Rough figures, taken from calculations and perturbed at random.

We consider the complex formed by a magnesium-for-hafnium substitution and an aluminum-for-hafnium substitution (Mg$_{Hf}$–Al$_{Hf}$) in monoclinic HfO$_{2}$, for which the approximate r2SCAN meta-GGA lowest energy found at a separation of 4.54 Å relative to the nearest-neighbor pair (charge state -3) is 0.04 eV.
Using approximate r2SCAN meta-GGA, we find that the change in ΔE$_{v}$ and ΔE$_{c}$ (Si$_{0.5}$Ge$_{0.5}$ − Si) for the oxygen interstitial defect at the interface formed by Si$_{0.5}$Ge$_{0.5}$ on the (111) face of silicon (incorporated dose: 0.65x10^14 at/cm2) (remark: the alloy is an ordered stand-in) is about 0.01 eV.
Evaluating the CBO (CaFI relative to GaS) for a vertical CaFI/GaS heterostructure of monolayers with approximate r²SCAN+rVV10 with HSE06 band edges gives about 2.1 eV.
Modelling a vertical PtTeS/MoSeS heterostructure of monolayers (remark: this method failed a lab check: barrier for holes) with approximate r²SCAN+rVV10 with HSE06 band edges, one finds that the VBO (MoSeS relative to PtTeS) is -0.18 eV.
This section concerns F on O's site next to Hf on Ge's site in alpha-quartz GeO2 (P3121), whose metastable (+/0) charge transition level above the VBM in approximate HSE06 hybrid DFT is 4.98 eV.
For the (0/2-) charge transition level above the VBM for the complex formed by interstitial fluorine and interstitial fluorine (F$_{i}$–F$_{i}$) in 4H-SiC, the approximate HSE06 hybrid DFT value is about 1.68 eV.
With the approximate r2SCAN meta-GGA functional, the vacancy formation energy for vacancy-assisted diffusion of substitutional molybdenum on titanium sites in hcp Ti works out to about 2.52 eV.
Entry for Pb_Ge or Pb_Si at the Si$_{0.5}$Ge$_{0.5}$/Ge(001) heterointerface (incorporated dose: 0.78x10^14 at/cm2) (remark: the alloy is an ordered stand-in): approximate r2SCAN meta-GGA change in ΔE$_{v}$ and ΔE$_{c}$ (Si$_{0.5}$Ge$_{0.5}$ − Ge) = about 0.02 eV.
Method: approximate r²SCAN+rVV10; property: ideal work of separation; structure: the interface between Au(001) and α-silicon nitride-structured Si$_{3}$N$_{4}$(0001) (remark: this method failed its lab check); value: 0.92 J/m^2.
The approximate HSE06 hybrid DFT result for the E$_{bind}$ (neutral defects, positive if bound) of the complex formed by interstitial oxygen and an aluminum-for-silicon substitution (O$_{i}$–Al$_{Si}$) in beta-Si$_{3}$N$_{4}$ is 0.01 eV.
